{"compound": "CdHCl homobilayer", "method": "ML-r2SCAN+rVV10", "remark": "this method failed a lab check", "work of separation [J m-2]": 0.250}
{"compound": "WCu₂Se₄ homobilayer", "method": "ML-r2SCAN+rVV10", "remark": "this method failed a lab check", "work of separation [J m-2]": 0.311}
{"compound": "NiBr₂ homobilayer", "method": "ML-r2SCAN+rVV10", "remark": "this method failed a lab check", "work of separation [J m-2]": 0.220}
{"compound": "V₂PdSe₆ homobilayer", "method": "ML-r2SCAN+rVV10", "remark": "this method failed a lab check", "work of separation [J m-2]": 0.378}
{"compound": "TcCl₃ homobilayer", "method": "ML-r2SCAN+rVV10", "remark": "this method failed a lab check", "work of separation [J m-2]": 0.226}
{"compound": "NiCdAsI homobilayer", "method": "ML-r2SCAN+rVV10", "remark": "this method failed a lab check", "work of separation [J m-2]": 0.310}
{"compound": "ZrTiS₄ homobilayer", "method": "ML-r2SCAN+rVV10", "remark": "this method failed a lab check", "work of separation [J m-2]": 0.296}
{"compound": "VWS₄ homobilayer", "method": "ML-r2SCAN+rVV10", "remark": "this method failed a lab check", "work of separation [J m-2]": 0.366}
{"compound": "Ta₃I₈ homobilayer", "method": "ML-r2SCAN+rVV10", "remark": "this method failed a lab check", "work of separation [J m-2]": 0.251}
{"compound": "MnPS₄ homobilayer", "method": "ML-r2SCAN+rVV10", "remark": "this method failed a lab check", "work of separation [J m-2]": 0.256}
{"compound": "HfNbS₄ homobilayer", "method": "ML-r2SCAN+rVV10", "remark": "this method failed a lab check", "work of separation [J m-2]": 0.325}
{"compound": "AuC₆N₆H₄O₂ homobilayer", "method": "ML-r2SCAN+rVV10", "remark": "this method failed a lab check", "work of separation [J m-2]": 0.245}
{"compound": "PdAsSe homobilayer", "method": "ML-r2SCAN+rVV10", "remark": "this method failed a lab check", "work of separation [J m-2]": 0.461}
{"compound": "Sb₂AsS₂ homobilayer", "method": "ML-r2SCAN+rVV10", "remark": "this method failed a lab check", "work of separation [J m-2]": 0.388}
{"compound": "RhBr₃ homobilayer", "method": "ML-r2SCAN+rVV10", "remark": "this method failed a lab check", "work of separation [J m-2]": 0.227}
{"compound": "Ta₄Co₂NiTe₁₂ homobilayer", "method": "ML-r2SCAN+rVV10", "remark": "this method failed a lab check", "work of separation [J m-2]": 0.346}